ML-HSE06 predicts that hexagonal ordered ThNiAs$_{0.5}$P$_{0.5}$ (space group P$\bar{6}$m2, #187) has an estimated bandgap of 0.00 eV.

ML-r2SCAN gives tetragonal Hf$_5$Mn$_4$Rh (space group P4/mmm, #123) a compression modulus of 116 GPa.

ML-G0W0 with spin-orbit coupling predicts that monoclinic CdZnFeAsO$_2$ (space group P2$_1$/c, #14) has an estimated bandgap of 0.65 eV.

ML-r2SCAN predicts that hexagonal NaPdO$_3$ (space group P6$_3$/mmc, #194) has an estimated bandgap of 0.00 eV.

ML-r2SCAN+rVV10 with HSE06 band edges gives Mg on the In site in tetragonal ordered CuIn$_{0.5}$Al$_{0.5}$Te$_2$ (space group I$\bar{4}$, #82) (optimal growth conditions for forming the defect) (remark: further charges may be stable) a defect formation energy with E$_F$ halfway between the VBM and CBM of -0.12 eV.

ML-r2SCAN with HSE06's shift gives (GeO$_2$)$_{0.524}$(TiO$_2$)$_{0.406}$(Nb$_2$O$_5$)$_{0.07}$ glass (remark: a learned potential made the glass; this method failed a lab check) an estimated optical band gap (Tauc) of 4.48 eV.

ML-r2SCAN gives a NiSb/HfSiO$_4$ gate stack (remark: a learned potential made the glass) a rigid work of separation of 0.08 J/m².

ML-HSE06 gives orthorhombic BaAgYS$_3$ (space group Cmcm, #63) an estimated bandgap of 2.55 eV.

an ML model of the study of adsorption in HSE06 (starting from r2SCAN's structures) predicts that a tetragonal GaCu$_2$(110) slab (space group I4/mmm, #139) has a ΔE$_{ads}$(CO) at the HSE06 level of -0.55 eV.

ML-HSE06 predicts that tetragonal TaOCl$_3$ (space group P$\bar{4}$2$_1$m, #113) has an electronic part of the relative permittivity (ε$_{el}$) of 3.48.

ML-HSE06 gives K on the Ba site in orthorhombic ordered Ba$_{0.75}$Sr$_{0.25}$O (space group Cmmm, #65) (remark: further charges may be stable) a (0/−) defect level above the top of the valence band of 0.13 eV.

ML-r2SCAN gives triclinic Rb$_3$Li$_{16}$Cd$_2$SbO$_{13}$ (space group P1, #1) a m$_e$* of 1.36 m_0.

ML-r2SCAN with HSE06 band edges gives N on O's site in YVO4 (space group Cmcm) (remark: further charges may be stable) a (+/0) defect level above the top of the valence band of 1.38 eV.

ML-r2SCAN+rVV10 predicts that a rhombohedral Cs$_2$O(0001)/β-W(110) stack (remark: this method failed a lab check) has a work of interfacial separation of 0.63 J/m².

ML-r2SCAN+rVV10 with HSE06 band edges predicts that cubic Cu$_3$VS$_4$(110) covered by cubic LaPd$_3$(110) (remark: this method failed a lab check) has a Schottky barrier height for electrons of 0.72 eV.

ML-r2SCAN gives orthorhombic CaTe$_2$S$_5$ (space group Pbcn, #60) (at a temperature of 300 K) a monoisotopic lattice thermal conductivity of 0.77 W/m·K.

ML-r2SCAN gives a single Al ↔ Ga site swap in tetragonal ordered AgGa$_{0.5}$Al$_{0.5}$Te$_2$ (space group I$\bar{4}$, #82) (charge: 0) a formation energy of a pair of neighbouring anti-site defects of 0.05 eV.

ML-r2SCAN gives orthorhombic Ag$_2$CrSe$_2$Cl (space group Pmmn, #59) an estimated bandgap of 0.44 eV.

ML-r2SCAN+rVV10 with HSE06 band edges predicts that MgAl$_2$O$_4$(001) (spinel type) with a Zn(0001) overlayer has a Schottky barrier height for electrons of 3.15 eV.

ML-r2SCAN+rVV10 predicts that a cubic Ir(111)/α-Pt$_2$Si(112) stack (remark: this method failed a lab check) has a work of interfacial separation of 3.99 J/m².

ML-r2SCAN gives a dilute Al dopant in hexagonal Hf (space group P6$_3$/mmc, #194) a solution enthalpy referenced to the pure solute element of -0.63 eV.

ML-r2SCAN gives Ag$_3$Ge$_{48}$As$_{20}$Se$_{29}$ glass (at.%) (remark: a learned potential made the glass) a static relative permittivity of 22.4.

ML-PBEsol with spin–orbit coupling gives hexagonal TaNi$_3$ (space group P$\bar{6}$m2, #187) an intrinsic resistivity at 300 K of 23.7 μΩ-cm.

ML-r2SCAN predicts that the (2-1-12) surface of RbCoZnH6 (space group P312) has a surface energy σ of 0.29 J/m².